Surrogate-model predictions

4H-silicon carbide in P63mc, #186, complex formed by a Fe interstitial defect and a vanadium interstitial defect by surrogate HSE06 hybrid DFT => binding energy (positive if they attract) (Fe_i(+1) + vanadium_i(+2) → Fe_i–vanadium_i(+3)) -0.24 eV
alpha-quartz GeO2 in P3121, B on Ge's site next to Ca on Ge's site by ML-predicted HSE06 hybrid DFT => binding energy (positive if they attract) (B_Ge(0) + Ca_Ge(0) → B_Ge–Ca_Ge(0)) 1.94 eV